Formula & Space group & Functional & Ionisation energy [eV] \\
\hline
Ga3 In1 Sb4(102) surface & I4̄2m & ML-r2SCAN meta-GGA & 4.69 \\
Cu3 O6 Y1(221̄) surface & C2/c & ML-r2SCAN meta-GGA & 6.13 \\
Cs1 Na1 Se3 Zr1(100) surface & Cmcm & ML-r2SCAN+rVV10 & 4.28 \\
Rh1 S1 Sb1(010) surface & Pca2₁ & ML-r2SCAN+rVV10 & 5.53 \\